Estimated by a model fitted to DFT

Crystal, Case, Functional, Neutral binding energy [eV]
monoclinic HfO2, nearest-neighbor pair of Sn on the Hf site and substitutional Mo on the Hf sublattice, ML-predicted HSE06, 0.02